Surrogate-model predictions

Formula & Symmetry & Case & Method & Remark & Result \\
\hline
BN & F-43m & substitutional Ca on the B sublattice next to F on the N site & ML-estimated HSE06 & - & association energy for Ca_B(-1) + F_N(0) → Ca_B–F_N(-1) 2.46 eV \\
fluorite CeO2 & - & first-neighbour pair formed by the Li_i defect and substitutional Cl on the O site & ML-HSE06 & - & complex binding energy for total charge +2 0.12 eV \\
β-Si3N4 & - & complex of one Na atom in place of a host Si atom and one Ti atom in place of a host Si atom at nearest-neighbour separation & estimated HSE06 & - & binding energy associated with Na_Si(-2) + Ti_Si(0) → Na_Si–Ti_Si(-2) 0.43 eV \\
zinc-blende GaSb & - & Ca atom occupying a Ga site next to an extra, interstitial H atom & ML-predicted HSE06 & - & reaction energy gain for Ca_Ga(-1) + H_i(+1) → Ca_Ga–H_i(0) 0.6 eV \\
zinc-blende SiGe & F-43m & one As atom in place of a host Si atom as a nearest neighbour of substitutional Mg on the Si site, an ordered alloy & ML-estimated HSE06 & - & binding energy evaluated at the valence band's top 0.26 eV \\
MgO & Fm-3m & Nb migration by the vacancy mechanism, rock-salt, on Mg's site, paired with a vacancy of Mg, charge +1 & surrogate r2SCAN & - & kinetic barrier to long-range diffusion 3.52 eV \\
α-quartz SiO2 & P3221 & nearest-neighbour pair of the C_i defect and an interstitial Li atom & ML-predicted HSE06 & - & binding energy (positive if they attract) (Fermi level at mid-gap) 0.49 eV \\
zircon-type HfSiO4 & - & N on O's site next to Ti on Hf's site & ML-predicted HSE06 & - & binding energy (positive if they attract) (between neutral defects) 0.31 eV \\
2H-WSe2 & - & Si_Se-W_i pair & surrogate HSE06 & - & equilibrium binding energy at the conduction band's bottom 1.33 eV \\
m-ZrO2 & - & Lu_Zr-H_i complex & surrogate HSE06 & - & association energy for Lu_Zr(0) + H_i(+1) → Lu_Zr–H_i(+1) 0.18 eV \\
Sc2O3 & Ia-3 & F(i) with charge -1, bixbyite & ML-r2SCAN & - & energy barrier for diffusion (excluding formation) 1.78 eV \\
rhombohedral LiTaO3 & - & As in interstitial configuration carrying total charge +3 & ML-estimated r2SCAN & - & kinetic barrier to long-range diffusion 1.89 eV \\
anatase (TiO2) & - & interstitial C atom next to the Fe interstitial & estimated HSE06 & - & binding energy in the neutral charge state 0.76 eV \\
wurtzite AlN & - & one Li atom in an interstitial position and one S atom in place of a host N atom on neighbouring sites & ML-predicted HSE06 & - & complex binding energy for total charge +1 0.26 eV \\
silicon & - & Cr interstitial next to Cl at an interstitial site & ML-HSE06 & - & binding energy (Fermi level at the conduction band's bottom) 1.07 eV \\
alpha-Al2O3 & - & W on the Al sublattice in the first coordination shell of N substituting for O & surrogate HSE06 & - & binding energy (positive if they attract) (N_O(-1) + W_Al(-2) → N_O–W_Al(-3)) -0.64 eV \\
hexagonal La2O3 & - & interstitial Co next to interstitial K & ML-predicted HSE06 & - & pair binding energy at total charge +3 -0.17 eV \\
InP & F-43m & C_int [+4], zinc-blende & ML-HSE06 & - & hopping barrier for long-range diffusion 1.81 eV \\
zinc-blende ZnS & - & Ga atom at an interstitial site, q = +1 & surrogate HSE06 & - & hopping barrier for long-range diffusion 0.96 eV \\
Ge & Fd-3m & Hf migration by the vacancy mechanism, diamond-cubic, on Ge's site, paired with a vacancy of Ge, charge -1 & surrogate r2SCAN & - & migration barrier 1.67 eV \\
InGaZnO4 & P2/m & Ag replacing a Ga atom next to a S_O substitution, an ordered alloy & estimated HSE06 & shallow levels aren't counted & E(+4/+2) − E_VBM 0.82 eV \\
4H-SiC & P63mc & complex of Cl at a C site and Ti at a Si site & ML-predicted HSE06 & shallow levels aren't counted & +3/+2 thermodynamic level (from VBM) 1.33 eV \\
wurtzite GaN & P63mc & F_N-Ga_N complex & surrogate HSE06 & - & binding energy (positive if they attract) (F_N(+1) + Ga_N(-1) → F_N–Ga_N(0)) 2.05 eV \\
HfZrO4 & Pc & La_Hf-Sc_Hf pair, an ordered alloy & ML-HSE06 & - & binding energy for all-neutral constituents 1.01 eV \\
Ga2O3 & - & Cr interstitial in the +4 charge state, β-phase & surrogate r2SCAN & - & activation energy for migration 1.16 eV \\
bixbyite In2O3 & - & nearest-neighbour configuration of a single Fe interstitial and the Ag-on-In substitution & estimated HSE06 & - & fixed-charge binding energy (q = +1) 2.66 eV \\
SnO2 & - & Sn-site Cd with an adjacent Sn vacancy [-6], rutile & ML-r2SCAN & - & kinetic barrier to long-range diffusion 2.19 eV \\
monoclinic HfO2 & - & Re on Hf's site next to interstitial Hf & surrogate HSE06 & - & energy lowering upon pairing, Re_Hf(-2) + Hf_i(0) → Re_Hf–Hf_i(-2) 2.58 eV \\
CuAu-I ordered GaInAs₂ & P4̄m2 & complex of a vanadium interstitial defect and a substitutional Ge impurity at the In site, an ordered alloy & ML-predicted HSE06 & - & Eb (> 0 is attractive) for (Ge_In-vanadiumᵢ)••• formed from Ge_In• + vanadiumᵢ•• -0.49 eV \\
GaP & F-43m & interstitial Ta diffusion, zinc-blende, charge +1 & estimated r2SCAN & - & migration barrier 1.64 eV \\
2H-MoS2 & P63/mmc & Si at a site normally held by Mo as a nearest neighbour of the Y-on-Mo substitution & estimated HSE06 & - & binding energy with the Fermi level at mid-gap 0.3 eV \\
2H-tungsten disulfide & - & W-site Ba neighboring a vanadium interstitial & surrogate HSE06 hybrid DFT & - & binding energy of the complex (> 0 is attractive) for Ba_W′′ + vanadium_i•• ⇌ (Ba_W-vanadium_i)× 2 eV \\